Values estimated by a neural network for possibly hypothetical materials (not first-principles results)

- crystalline V3TiN4 on amorphous Al2O3: ML-r2SCAN (remark: a learned potential made the glass) unrelaxed interfacial separation energy per unit area 1.1 J/m²
- CaZn on amorphous Al2O3: ML-r2SCAN (remark: a learned potential made the glass) unrelaxed interfacial separation energy per unit area 2.4 J/m²
- BiGa–SiO$_2$ interface: ML-r2SCAN (remark: a learned potential made the glass) unrelaxed interfacial separation energy per unit area 0.1 J/m²
- PtW on amorphous HfSiO4: ML-r2SCAN (remark: a learned potential made the glass) unrelaxed interfacial separation energy per unit area 1.1 J/m²
- Cd$_3$Bi–HfO$_2$ interface, with 4.5 O/nm² at the interface: ML-r2SCAN (remark: a learned potential made the glass) unrelaxed interfacial separation energy per unit area 2.6 J/m²
- Zr$_3$Ta–ZrO$_2$ interface: ML-r2SCAN (remark: a learned potential made the glass) unrelaxed interfacial separation energy per unit area 4.2 J/m²
- Sc$_3$Ir–Al$_2$O$_3$ interface, with 4.5 O/nm² at the interface: ML-r2SCAN (remark: a learned potential made the glass) unrelaxed interfacial separation energy per unit area 3.2 J/m²
- crystalline AuPt–HfSiO$_4$ interface: ML-r2SCAN (remark: a learned potential made the glass) unrelaxed interfacial separation energy per unit area 0.5 J/m²
- crystalline Nb3Al on amorphous HfO2: ML-r2SCAN (remark: a learned potential made the glass) unrelaxed interfacial separation energy per unit area 2.8 J/m²
- largely disordered BaLa on amorphous HfO2: ML-r2SCAN (remark: a learned potential made the glass) unrelaxed interfacial separation energy per unit area 3.0 J/m²
- crystalline LaAl–ZrO$_2$ interface, with 4.5 O/nm² at the interface: ML-r2SCAN (remark: a learned potential made the glass) unrelaxed interfacial separation energy per unit area 3.6 J/m²
- Zr$_3$Sc–HfO$_2$ interface: ML-r2SCAN (remark: a learned potential made the glass) unrelaxed interfacial separation energy per unit area 3.8 J/m²
- Mg$_3$La–Al$_2$O$_3$ interface, with 7 O/nm² at the interface: ML-r2SCAN (remark: a learned potential made the glass) unrelaxed interfacial separation energy per unit area 2.6 J/m²
- OsTi–SiO$_2$ interface: ML-r2SCAN (remark: a learned potential made the glass) unrelaxed interfacial separation energy per unit area 2.4 J/m²
- Al$_3$Rh–HfO$_2$ interface: ML-r2SCAN (remark: a learned potential made the glass) unrelaxed interfacial separation energy per unit area 2.0 J/m²
- AgBa–HfSiO$_4$ interface: ML-r2SCAN (remark: a learned potential made the glass) unrelaxed interfacial separation energy per unit area 2.0 J/m²
- crystalline Au$_3$Ta–Al$_2$O$_3$ interface: ML-r2SCAN (remark: a learned potential made the glass) unrelaxed interfacial separation energy per unit area 1.8 J/m²
- crystalline HfVN2 on amorphous Al2O3 with 7 O/nm² between them: ML-r2SCAN (remark: a learned potential made the glass) unrelaxed interfacial separation energy per unit area 3.6 J/m²
- IrNi on amorphous Al2O3 with 7 O/nm² between them: ML-r2SCAN (remark: a learned potential made the glass) unrelaxed interfacial separation energy per unit area 1.7 J/m²
- Cr$_3$Ni–ZrO$_2$ interface: ML-r2SCAN (remark: a learned potential made the glass) unrelaxed interfacial separation energy per unit area 2.9 J/m²
- crystalline Hf$_3$TcN$_4$–Al$_2$O$_3$ interface: ML-r2SCAN (remark: a learned potential made the glass) unrelaxed interfacial separation energy per unit area 1.1 J/m²
- AlSi on amorphous ZrO2 with 4.5 O/nm² between them: ML-r2SCAN (remark: a learned potential made the glass) unrelaxed interfacial separation energy per unit area 3.4 J/m²
- W$_3$Sr–ZrO$_2$ interface: ML-r2SCAN (remark: a learned potential made the glass) unrelaxed interfacial separation energy per unit area 2.5 J/m²
- TiZn–SiO$_2$ interface: ML-r2SCAN (remark: a learned potential made the glass) unrelaxed interfacial separation energy per unit area 1.1 J/m²